Estimated by a model fitted to DFT

Task: estimate the estimated r2SCAN+rVV10 result for hexagonal ZrTe(10-11) deposited on cubic Co(111).
Answer: work of separation 3.07 J/m²

Q: What does estimated r2SCAN+rVV10 give for cubic Cu3Au(111) deposited on hexagonal Ta4AlC3(0001)?
A: The work of separation is 3.96 J/m².

Task: estimate the estimated r2SCAN+rVV10 result for the interface between Ir(111) and La2SiO5(100) (remark: this method failed a lab check: a work of adhesion's change between two substrates).
Answer: work of separation 1.09 J/m²

Task: estimate the estimated r2SCAN+rVV10 result for hexagonal YGa2(11-20) deposited on hexagonal Co(0001).
Answer: work of separation 3.24 J/m²

Q: What does estimated r2SCAN+rVV10 give for tetragonal Nb3B2(111) deposited on cubic LiAlSi(110) (remark: this method failed a lab check: work of separation)?
A: The work of separation is 2.84 J/m².

Task: estimate the estimated r2SCAN+rVV10 result for tetragonal Cr5B3(101) deposited on orthorhombic PtGe(001).
Answer: work of separation 3.72 J/m²

Task: estimate the estimated r2SCAN+rVV10 result for tetragonal Gd2BiO2(001) deposited on orthorhombic Ba3P4(010) (remark: this method failed a lab check: work of separation).
Answer: work of separation 1.57 J/m²

Q: What does estimated r2SCAN+rVV10 give for orthorhombic BaZnF4(010) deposited on orthorhombic SrSnO3(001)?
A: The work of separation is 1 J/m².

Task: estimate the estimated r2SCAN+rVV10 result for I4/mcm Co2B(110) on P63/mmc Hf(0001).
Answer: work of separation 5.08 J/m²

Task: estimate the estimated r2SCAN+rVV10 result for Pmmn CuTe(001) on I4/mmm Ca4Bi2O(001) (remark: this method failed a lab check: work of separation).
Answer: work of separation 0.57 J/m²

Task: estimate the estimated r2SCAN+rVV10 result for orthorhombic RuB2(110) deposited on cubic SrPd2(100).
Answer: work of separation 2.94 J/m²

Q: What does estimated r2SCAN+rVV10 give for cubic GaAs(100) deposited on tetragonal BaMoO4(001)?
A: The work of separation is 0.76 J/m².

Task: estimate the estimated r2SCAN+rVV10 result for hexagonal InN(10-10) deposited on trigonal BaZnO2(10-10).
Answer: work of separation 1.7 J/m²

Task: estimate the estimated r2SCAN+rVV10 result for the interface between Pb(111) and TaN-terminated ε-TaN-type TaN(0001) (remark: this method has passed no lab check, and failed one on pairs that react).
Answer: work of separation 1.08 J/m²

Q: What does estimated r2SCAN+rVV10 give for Fm-3m MgO(100) on R-3m KYS2(10-14)?
A: The work of separation is 0.43 J/m².

Task: estimate the estimated r2SCAN+rVV10 result for hexagonal NiSb(10-11) deposited on hexagonal LaGa2(0001).
Answer: work of separation 2.68 J/m²